ML estimates for possibly hypothetical materials (not simulated directly).

ML-DFT (r2SCAN) gives Ag3Mg4Ni (P4/mmm, No. 123) a r.m.s. Fermi speed of 10 ×10⁵ m/s. ML-DFT (r2SCAN) predicts that a neutral oxygen vacancy in lutetium orthoarsenate (C2/c, No. 15) (O-rich) has a defect formation energy (no ionic relaxation) of 3.5 eV. ML-DFT (r2SCAN) predicts that GaPtY (Pnma, No. 62) has a specific heat cv at 298 K of 0.20 kJ/(kg K). ML-DFT (r2SCAN) gives Au2GaTb2 (P4/mbm, No. 127) an absorption cross section per unit volume of a small sphere in water from 700 to 1350 nm of 4.8 μm²/μm³. ML-DFT (r2SCAN) predicts that AuGeSr (P-6m2, No. 187) has a ΔHf (incl. SOC) of -0.8 eV/atom. ML-r2SCAN+rVV10 predicts that HfO18S6Sm9Tb3Ti3 (Pm, No. 6) has an atomisation energy per atom of 7.0 eV/atom. ML-r2SCAN+rVV10 predicts that InAl7Sb8 (F-43m) has a vibrational free energy F_vib at T = 298 K of -20 meV per atom. ML-DFT (r2SCAN) gives LaHg2GaS4 (Pmn21) a conduction-band polaron mass of 0.4 m_e.